A fitted model's guesses for possibly hypothetical materials

ML-r²SCAN+rVV10 run on amorphous Lu49Hf32Zr19 oxide (remark: a learned potential made the glass) finished: energy of formation = -3.75 eV/atom
ML-r²SCAN+rVV10 run on non-crystalline B0.58Si0.3Hf0.12O0.218N0.994 (remark: a learned potential made the glass) finished: energy of formation = -1.37 eV/atom
ML-r²SCAN+rVV10 run on non-crystalline Si0.79P0.21O0.666N0.959 (remark: a learned potential made the glass) finished: energy of formation = -1.64 eV/atom
ML-r²SCAN+rVV10 run on amorphous Si64Al22Hf14 oxynitride with 16% N (remark: a learned potential made the glass) finished: energy of formation = -2.75 eV/atom
ML-r²SCAN+rVV10 run on non-crystalline 53GeO2·36ZnO·11PbO (remark: a learned potential made the glass) finished: energy of formation = -1.68 eV/atom
ML-r²SCAN+rVV10 run on non-crystalline 87.8ZnO·5.8P2O5·6.3HfO2 (remark: a learned potential made the glass) finished: energy of formation = -1.93 eV/atom
ML-r²SCAN run on a-Co40Ba29Fe21B10 (remark: a learned potential made the glass) finished: energy of formation = 0.05 eV/atom
ML-r²SCAN+rVV10 run on non-crystalline 48.6Al2O3·28.4P2O5·16.5WO3·6.4K2O (remark: a learned potential made the glass) finished: energy of formation = -2.83 eV/atom
ML-r²SCAN+rVV10 run on amorphous Na39Si27Al20La14 oxide (remark: a learned potential made the glass) finished: energy of formation = -2.96 eV/atom
ML-r²SCAN+rVV10 run on amorphous Ti70La23Y7 oxide (remark: a learned potential made the glass) finished: energy of formation = -3.51 eV/atom
ML-r²SCAN+rVV10 run on non-crystalline 29.6Al2O3·59.2SiO2·11.3Ta2O5 (remark: a learned potential made the glass) finished: energy of formation = -3.04 eV/atom
ML-r²SCAN+rVV10 run on amorphous W57C43 at 2.476 g/cm³ (remark: a learned potential made the glass) finished: energy of formation = 0.43 eV/atom
ML-r²SCAN+rVV10 run on non-crystalline 92.3Y2O3·7.7ZrO2 (remark: a learned potential made the glass) finished: energy of formation = -3.77 eV/atom
ML-r²SCAN+rVV10 run on non-crystalline 72.5SiO2·13.5GeO2·10.4TiO2·3.6Al2O3 (remark: a learned potential made the glass) finished: energy of formation = -2.85 eV/atom
ML-r²SCAN+rVV10 run on non-crystalline 73.3SnO2·9.3In2O3·7Ga2O3·10.5ZrO2 (remark: a learned potential made the glass) finished: energy of formation = -1.95 eV/atom
ML-r²SCAN+rVV10 run on non-crystalline Ta56C13N27H4 (2.235 g/cm3) (remark: a learned potential made the glass) finished: energy of formation = -0.60 eV/atom
ML-r²SCAN+rVV10 run on non-crystalline Ge49C16N35 (2.379 g/cm3) (remark: a learned potential made the glass) finished: energy of formation = 0.01 eV/atom
ML-r²SCAN+rVV10 run on amorphous In23Se53Pb24 (remark: a learned potential made the glass) finished: energy of formation = -0.50 eV/atom
ML-r²SCAN+rVV10 run on non-crystalline C82H18 (at.%, 2.482 g/cm3) (remark: a learned potential made the glass) finished: energy of formation = 0.45 eV/atom
ML-r²SCAN+rVV10 run on non-crystalline 56.2ZrO2·31.5HfO2·12.4Y2O3 (remark: a learned potential made the glass) finished: energy of formation = -3.74 eV/atom
ML-r²SCAN run on a-Fe61Co29B7P3 (remark: a learned potential made the glass) finished: energy of formation = 0.03 eV/atom
ML-r²SCAN+rVV10 run on non-crystalline Si0.69Bi0.31O0.456N0.926 (remark: a learned potential made the glass) finished: energy of formation = -1.36 eV/atom
ML-r²SCAN+rVV10 run on non-crystalline Y0.71La0.18Al0.11O0.6N0.6 (remark: a learned potential made the glass) finished: energy of formation = -2.59 eV/atom
ML-r²SCAN+rVV10 run on non-crystalline 79.3HfO2·8.7Al2O3·12BaO (remark: a learned potential made the glass) finished: energy of formation = -3.63 eV/atom
ML-r²SCAN run on a-Fe46Co26W4B24 (remark: a learned potential made the glass) finished: energy of formation = 0.02 eV/atom
ML-r²SCAN+rVV10 run on amorphous Si46Ti54 (remark: a learned potential made the glass) finished: energy of formation = -0.52 eV/atom
ML-r²SCAN+rVV10 run on non-crystalline (GeO2)0.82(SiO2)0.18 (remark: a learned potential made the glass) finished: energy of formation = -1.94 eV/atom
ML-r²SCAN run on a-La75Mg25 (remark: a learned potential made the glass) finished: energy of formation = 0.01 eV/atom
ML-r²SCAN+rVV10 run on non-crystalline 71SiO2·24.5Al2O3·4.5Y2O3 (remark: a learned potential made the glass) finished: energy of formation = -3.10 eV/atom
ML-r²SCAN run on a-Co57Ta37Y6 (remark: a learned potential made the glass) finished: energy of formation = 0.05 eV/atom
ML-r²SCAN+rVV10 run on non-crystalline Hf0.97Y0.03O0.409N1.051 (remark: a learned potential made the glass) finished: energy of formation = -2.29 eV/atom
ML-r²SCAN+rVV10 run on amorphous Ti56Sr32Al12 oxynitride with 14% N (remark: a learned potential made the glass) finished: energy of formation = -3.09 eV/atom